README: all listed values are machine-learned estimates of what the stated method would give and should not be cited as calculations or measurements. Some random noise has been added.

With ML-r2SCAN, the relaxed interfacial work of separation for a layer of Sb(0001) on a substrate of Ta$_{2}$O$_{5}$(100) with 5.6e14 titanium atoms per square centimetre sandwiched between them (remark: not checked against measurements) is 0.77 J/m^2.
According to ML-r2SCAN, the relaxed interfacial work of separation for the Cu(001)/α-cristobalite-structured SiO$_{2}$(101) stack with 13.5 boron atoms per square nanometre between the layers (remark: not checked against measurements) equals 0.10 J/m^2.
Modelling VN(001) coated with Sn(100), with silicon impurities at 1.2e15 cm⁻² at the boundary (remark: this method has passed no lab check, and failed one on pairs that react) with ML-r2SCAN+rVV10, one finds that the work of separation (relaxed, with the impurity staying on whichever surface gives the lower energy) is 1.3 J/m^2.
If you need the relaxed work of separation (cost per unit area of detaching the film, with the impurity on the more favourable face) for the interface between Sb(0001) and SrF$_{2}$(111) containing chromium at an areal density of 7.0 nm^-2 (remark: not checked against measurements), ML-r2SCAN gives 0.3 J/m^2.
Evaluating the interfacial work of separation (both surfaces relaxed, impurity retained by the one that binds it more strongly) for an overlayer of Bi(0001) on Ti$_{2}$N(111) with hydrogen at an areal density of 2.3 nm^-2 at the buried interface (remark: this method has passed no lab check, and failed one on pairs that react) with ML-r2SCAN+rVV10 gives 0.9 J/m^2.
For the Ag(111)-on-rutile-structured TiO$_{2}$(110) interface carrying titanium at a dose of 4.4e14 cm^-2 (remark: not checked against measurements), ML-r2SCAN gives the relaxed interfacial work of separation as about 1.2 J/m^2.
Here the film-substrate work of separation (including relaxation, with the impurity remaining on the surface where it is more stable) for a layer of Au(001) on a substrate of Ni$_{2}$B(112) with 2.4e14 atoms/cm² of magnesium sandwiched between them (remark: not checked against measurements) is given by ML-r2SCAN as 2.08 J/m^2.
The short answer is that the ML-r2SCAN+rVV10 work of separation (relaxed separated slabs minus the joined interface, per unit area, with the impurity on its preferred side) for the Mo(110)/CaO(110) boundary decorated with a sheet density of 1.2e15 fluorine atoms per cm² (remark: this method failed a lab check: a work of adhesion's change between two substrates) is 1.7 J/m^2.
ML-r2SCAN predicts the relaxed separation energy per unit area for TiO2-terminated SrTiO$_{3}$(001) covered first with fluorine at a coverage of 3/4 ML and then with Au(111) (remark: not checked against measurements) to be 1.1 J/m^2.
